Note: every value here is a machine-learned estimate of the named method's result; none was calculated or measured. Some random noise has been added.

For the attachment energy (one extra neutral interstitial joining a neutral cluster, positive if bound) of the defect in α-germanium made by adding an interstitial vanadium atom to a vacant site bordered by four As in substitutional positions, ML-HSE06 yields 1.96 eV.
Applied to the In-Hf pair (In_Ge–Hf_Ge) in α-Ge, ML-HSE06 gives the binding energy Eb (neutral defects, positive = bound) as -0.20 eV.
What does ML-HSE06 give for the full dissociation energy (cost of separating the cluster into a vacancy and individual dopants, all neutral) of a monovacancy with three B substituted in its first shell in germanium? -0.01 eV.
Result for a single Nb interstitial trapped by a vacancy decorated with four S on adjacent substitutional sites in silicon (Si), ML-HSE06 level, trap binding energy (last interstitial only, all species neutral, positive if trapped): about 1.17 eV.
ML-HSE06 predicts the association energy (neutral defects, > 0 is attractive) for the copper-bismuth pair (Cu_Si–Bi_Ge) in zinc-blende SiGe (an ordered alloy) to be about 1.8 eV.
The ML-HSE06 trap binding energy (last interstitial only, all species neutral, positive if trapped) for the vacancy-centred Sb3V cluster in diamond cubic silicon (Fd3̄m) after capturing a single Fe interstitial is 2.4 eV.
For the GeN2V cluster in diamond cubic elemental silicon (Fd-3m, No. 227), the total binding energy (energy released on assembling the neutral cluster from isolated neutral defects) expected from ML-HSE06 is 5.1 eV.
Evaluating the binding energy (positive if they attract) (between neutral defects) for chromium in an interstitial position adjacent to a strontium substitutional on germanium in zinc-blende SiGe (alloy with ordered site occupancy) with ML-HSE06 gives 2.2 eV.
The association energy (isolated defects minus complex) for neutral defects for the tungsten–chromium complex (W_i–Cr_Ge) in α-Ge, according to ML-HSE06, is 2.3 eV.
The ML-HSE06 result for the trapping energy (energy released when the neutral cluster binds one more neutral interstitial) of Si containing a single Li interstitial attached to the P4V complex is 2.89 eV.
